# Values estimated by a neural network for known or invented materials (not first-principles results)

Compound  Method  Interface energy per unit area [J/m^2]
CoAl on InAlP₂(110)  ML-r2SCAN  1.3